Machine-learning estimates, not calculations

Crystal & Case & Method & Result \\
\hline
wurtzite GaN & Co_i-Co_i complex & ML-HSE06 & binding energy with pair and constituents neutral 0.12 eV \\
4H-SiC & 0 state of Mo(C) diffusing via V(C) & ML-predicted HSE06 & migration barrier 5.01 eV \\